Estimates, from a fitted model

The ML-estimated incompressibility exhibited by DySbSe4 is 44.9 GPa.
Worth remembering: CaCo0.01Mn0.99Ge2O6 (space group C2/c) has an ML-estimated energy gap of 3.46 electron volts.